ML-r2SCAN+rVV10 with HSE06 band edges predicts that Fm-3m NaCl(110) on P63mc InN(11-20) has a VBO (NaCl − InN) of -2.66 eV.
ML-r2SCAN+rVV10 with HSE06 band edges gives the MgGeO₃(110) (C2/c)/ZnSnAs₂(110) (I4̄2d) interface a VBO (MgGeO₃ − ZnSnAs₂) of -3.35 eV.